Estimates, from a fitted model

Columns: ML-estimated band gap [eV]; ML-estimated volume per atom [Å^3]; ML-estimated linear thermal expansion coefficient [ppm/K]; ML-estimated modulus of compression [GPa]
In₀.₁TePb₀.₉ | 0.35 33 20.5 39
Ba₁.₅₈₇₆H₂.₅₂₉IYb₀.₁₇₆₄ | 2.27 24 20.4 25
Cs₂ZrCl₄Br₂ | 4.05 33 34.9 13
Rb1.9Cu0.1NiTe2 (Ibam) | 1.03 36 29.5 18
SrMn1.8Cu0.2Sb2 | 0.56 27 14.4 41
Na₀.₄₉₅Tl₀.₀₀₅GePb₁.₇₅S₄ | 2.05 25 15.8 33
Tb₆Hg₅Se₁₂S₂ | 1.62 26 10.7 53
Cs₃Gd₂Ga₉Pb₂O₂₂ | 3.14 15.5 7.7 90